ErSi on AlGaN2(0001) | ML-r2SCAN with HSE06 band edges (remark: this method failed a lab check; 4f levels left out) | electron injection barrier 0.86 eV
(010) Y6CSe2 surface in P21/c, No. 14 | ML-RPBE | DFT-RPBE adsorption energy E_ads of N -2.70 eV
amorphous Te61As21Mg18 | ML-r2SCAN with HSE06's shift (remark: a learned potential made the glass; this method failed a lab check) | predicted optical band gap Eg from the Tauc plot 0.96 eV
ZnBaH3F in Immm, No. 71 | ML-DFT (r2SCAN) (remark: without LO-TO splitting) | highest-frequency Γ mode without LO–TO splitting 1502 cm^-1
AlGdSeF4 in Pmmn, No. 59 | ML-DFT (r2SCAN) | valence-band hole effective mass 0.99 m0
Pt4Hf3Sb4 in P-43m, No. 215, H_{i} center | ML-r2SCAN with HSE06 band edges (remark: further charges may be stable) | trap level Et − Ev (+/0) 0.83 eV
amorphous Ti43As32Na25 | ML-r2SCAN+rVV10 (remark: a learned potential made the glass) | elastic modulus (E) 52.5 GPa
Al2BaGe2O8 in C2/c, No. 15, Sn_{Ge} center | ML-hybrid DFT (HSE06) (remark: further charges may be stable) | trap level Et − Ev (0/-) 5.37 eV
La2FePaO7 in Imma | ML-hybrid DFT (HSE06) | high-frequency dielectric constant ε∞ 4.52
Au5RhHf in P4/mmm, No. 123 | ML-DFT (r2SCAN) | incompressibility 162 GPa
(10-1) GaCdAsO surface in P1, No. 1 | ML-r2SCAN+rVV10 | surface energy σ 0.70 J/m^2
V2PdAgS4 in P-3m1, No. 164 | ML-DFT (r2SCAN) | ωp 2.16 eV
SrSi7N10 in Pc, No. 7, V_{N} center | ML-DD-RSH-CAM (remark: further charges may be stable) | trap level Et − Ev (+/0) 3.71 eV
V2NAs in P63/mmc, (11-20) surface | ML-DFT (r2SCAN) | electron work function 4.13 eV
(110) Cd2Cs3I7 surface in Ccce, No. 68, from the bulk band edges | ML-hybrid DFT (HSE06) | ionization potential 6.08 eV
RuAsP in Pmn21, No. 31, S_{P} center, defect formation energy minimized over growth conditions | ML-r2SCAN with HSE06 band edges (remark: further charges may be stable) | E_form (EF at midgap) 0.27 eV
Zn3CdV2F12 in Cmm2 | ML-r2SCAN+U | G 31.1 GPa
β-(In0.25Ga0.75)2O3/β-Ga2O3 heterojunction (substrate: β-Al0.5In0.25Ga1.25O3(001)) | an ML model of a dielectric-dependent hybrid + SOC (remark: this method failed a lab check) | VBO (first layer relative to the second layer) 0.09 eV
Hf7Ca2O16 in R-3, No. 148 | ML-GW (G₀W₀@r2SCAN) | predicted band gap 6.70 eV
Cd3Mn3Li4As2O16 in P21/c, No. 14 | ML-HSE06, on the structure from r2SCAN+U | high-frequency dielectric constant ε∞ 3.88
ZrYGe in I4/mmm, No. 139 | ML-DFT (r2SCAN) | average linear thermal expansion coefficient at 300 K 9.5 ppm/K
Pb4PdRh in I422, No. 97 | ML-r2SCAN+rVV10 | incompressibility 88 GPa
monolayer GeS on NiAl(110) | ML-r2SCAN+rVV10 with HSE06 band edges (remark: this method failed a lab check) | electron injection barrier 1.15 eV
U2Rb5O4ICl8 in P1, No. 1, Rb_U + U_Rb antisite pair, charge: 0 | ML-r2SCAN+rVV10 | energy required to interchange two atoms on nearby lattice sites 4.05 eV